Estimated by a model fitted to DFT

When Cm InGa3N4(010) [wurtzite (11-20)] on Cmcm InVO4(011) is calculated with ML-predicted r2SCAN+rVV10, the work of separation is 1.25 J/m².
When WSi<sub>2</sub>(101) on top of SrF<sub>2</sub>(111) is calculated with ML-predicted r2SCAN+rVV10 (remark: this method failed a lab check: work of separation), the work of separation is 0.44 J/m².
When CoAl(110) on YPO4(100) (zircon structure) is calculated with ML-predicted r2SCAN+rVV10 (remark: this method failed a lab check: a work of adhesion's change between two substrates), the work of separation is 0.77 J/m².
When NiGe(101) on top of Ru<sub>5</sub>Si<sub>3</sub>(100) is calculated with ML-predicted r2SCAN+rVV10, the work of separation is 3.91 J/m².
When BaMoO<sub>3</sub>(110) on top of Ti<sub>3</sub>InN(110) is calculated with ML-predicted r2SCAN+rVV10, the work of separation is 3.38 J/m².
We ran ML-predicted r2SCAN+rVV10 on MgSiN<sub>2</sub>(100) on top of RbDyS<sub>2</sub>(10-11) and found that its work of separation is 0.87 J/m².
When YNi<sub>2</sub>(110) on top of Cr<sub>2</sub>O<sub>3</sub>(01-12) is calculated with ML-predicted r2SCAN+rVV10 (remark: this method failed a lab check: work of separation), the work of separation is 3.25 J/m².
When CoGe<sub>2</sub>(110) on top of Ar(111) is calculated with ML-predicted r2SCAN+rVV10 (remark: this method failed a lab check: work of separation), the work of separation is 0.17 J/m².
We ran ML-predicted r2SCAN+rVV10 on Fd-3m PrPt2(110) on P21/c LaTaO4(001) (remark: this method failed a lab check: work of separation) and found that its work of separation is 1.9 J/m².
We ran ML-predicted r2SCAN+rVV10 on C2 BaTi2O5(10-1) on R-3m RbYS2(10-14) and found that its work of separation is 1.16 J/m².
When Cmce Ga(100) on Cmcm VB(010) is calculated with ML-predicted r2SCAN+rVV10, the work of separation is 3.84 J/m².
We ran ML-predicted r2SCAN+rVV10 on BaSiO<sub>3</sub>(001) on top of CaS(100) and found that its work of separation is 0.59 J/m².